Estimated by a model fitted to DFT

ML-DFT-HSE06 run on monoclinic HfO2 (space group P21/c), O on Hf's site next to interstitial vanadium (V, which isn't a vacancy) (remark: shallow levels aren't counted) finished: transition level above valence band (+2/+1) = 2.19 eV
estimated HSE06 run on monoclinic ZrO2, Nb_Zr-Si_O pair (remark: shallow levels aren't counted) finished: energy of the -2/-3 transition above the valence band top = 5.04 eV